Formula  Symmetry  Case  Theory  Remark  Result
tetragonal BaGa₇SnSb₇O₃₁  P-42₁m  T = 300 K  ML-DFT-r2SCAN  -  phonon thermal conductivity of the isotopically pure crystal 9 W/m·K
Fm-3m Ag(111) on R-3c GaF3(10-14)  -  -  ML-r2SCAN+rVV10 with HSE06 band edges  this method failed a lab check  electron barrier height 1.4 eV
SrSnS3  Pnma  interstitial H  ML-DD-RSH-CAM  further charges may be stable  acceptor level (0/-) above Ev 1.9 eV
melt-quenched amorphous Sn₀.₅₅Zn₀.₃Si₀.₁₂In₀.₀₃O₁.₆₈₅  -  -  ML-r2SCAN+rVV10  a learned potential made the glass  modulus of elasticity in tension 112 GPa
ZrMo2 on Ge(110)  -  -  ML-r2SCAN with HSE06 band edges  this method failed a lab check  electron barrier height 0.5 eV
SrZr₀.₇₅Sn₀.₂₅O₃/SrSnO₃ heterostructure, (001) orientation, at the in-plane lattice constant of BaZrO₃  -  -  an ML model of a dielectric-dependent hybrid+SOC  this method failed a lab check  conduction band lineup (second layer measured from the first layer) -2.3 eV
amorphous Al68Sr22Si10 oxide  -  -  ML-r2SCAN with HSE06's shift  a learned potential made the glass; this method failed a lab check  predicted Tauc gap 5.6 eV
monoclinic Sr₁₀Y₃Np₅Sc₂O₃₀  P2₁/c  (011) facet  ML-r2SCAN+rVV10  -  specific surface energy 1.3 J m-2